Surrogate-model predictions

Calculations on the Pm-3m NbIr₃(110)/P-3m1 MgBr₂(0001) interface with estimated r2SCAN+rVV10 (remark: this method failed a lab check: work of separation) yield a work of separation W_sep of 0.55 J/m^2.
Calculations on the I4₁/amd Mo₂N(100)/Fm-3m Pd(100) interface with estimated r2SCAN+rVV10 yield a work of separation W_sep of 3.79 J/m^2.
With estimated r2SCAN+rVV10, we obtain for the P-3m1 Sb₂Te(0001)/P2₁/c As₂S₃(010) interface (remark: this method failed a lab check: work of separation) a work of separation W_sep of 0.26 J/m^2.
Calculations on the P6₃/mmc Be(0001)/Cmcm NbB(001) interface with estimated r2SCAN+rVV10 yield a work of separation W_sep of 3.61 J/m^2.
With estimated r2SCAN+rVV10, we obtain for the P4₂/mnm TaO₂(110)/P6/mmm LaCu₂(0001) interface a work of separation W_sep of 2 J/m^2.
Calculations on Pmmn Cu3Al(021) on P63/mmc YSF(0001) with estimated r2SCAN+rVV10 (remark: this method failed a lab check: work of separation) yield a work of separation W_sep of 0.67 J/m^2.
Calculations on F-43m ScNiBi(110) on R-3m CaCN2(01-12) with estimated r2SCAN+rVV10 yield a work of separation W_sep of 0.71 J/m^2.
With estimated r2SCAN+rVV10, we obtain for P-6m2 NbN(10-10) on Fm-3m CaO(100) (remark: this method failed a lab check: work of separation) a work of separation W_sep of 0.75 J/m^2.
With estimated r2SCAN+rVV10, we obtain for the Fm-3m Fe₃Si(111)/Fd-3m Ge(111) interface (remark: this method failed a lab check: work of separation) a work of separation W_sep of 3.18 J/m^2.
With estimated r2SCAN+rVV10, we obtain for the Pm-3m YbHg(110)/Pm-3m SrMg(110) interface a work of separation W_sep of 1.43 J/m^2.
Calculations on the Pm-3m MgPd(100)/F-43m SiC(100) interface with estimated r2SCAN+rVV10 (remark: this method failed a lab check: work of separation) yield a work of separation W_sep of 4.45 J/m^2.
Calculations on P63/mmc Cd(10-11) on I4/mcm CuAl2(101) with estimated r2SCAN+rVV10 yield a work of separation W_sep of 1.68 J/m^2.
Calculations on the ζ-Fe2N-type Mo₂C(101)–Ru(0001) interface with estimated r2SCAN+rVV10 (remark: this method has passed no lab check, and failed one on pairs that react) yield a work of separation W_sep of 4.56 J/m^2.
Calculations on Fm-3m Rh2P(111) on Pm-3m Ni3Si(110) with estimated r2SCAN+rVV10 yield a work of separation W_sep of 4.21 J/m^2.
With estimated r2SCAN+rVV10, we obtain for the Fddd TiSi₂(001)/Pnma YCuS₂(100) interface (remark: this method failed a lab check: work of separation) a work of separation W_sep of 1.01 J/m^2.
With estimated r2SCAN+rVV10, we obtain for Pm-3m NiAl(110) on P42/mnm V8N(100) a work of separation W_sep of 4.28 J/m^2.